Surrogate-model predictions

{"compound": "monoclinic HfO2", "space_group": "P21/c", "system": "Se occupying one O site adjacent to an interstitial F atom", "method": "ML-predicted HSE06", "remark": "shallow levels aren't counted", "ε(+3/+1) referenced to the valence band edge [eV]": 1.41}
{"compound": "wurtzite GaN", "system": "first-neighbour pair formed by the Ni interstitial and the Mn-on-Ga substitution", "method": "estimated HSE06", "remark": "shallow levels aren't counted", "+1/0 charge-state transition energy above the VBM [eV]": 1.22}
{"compound": "α-Al2O3", "system": "complex of Ca substituting for Al and substitutional Sn on the Al sublattice", "method": "ML-estimated HSE06", "remark": "shallow levels aren't counted", "0/-2 thermodynamic level (from VBM) [eV]": 6.21}